Estimated by a model fitted to DFT

Q: What does ML-r²SCAN+rVV10 give for a film of PdCoO<sub>2</sub>(0001) on YGe(001)?
A: The work of separation is 3.94 J/m².

Task: estimate the ML-r²SCAN+rVV10 result for a film of radium(110) on trigonal praseodymium(III) oxide (01-11) (remark: this method failed a lab check: work of separation).
Answer: work of separation 0.7 J/m²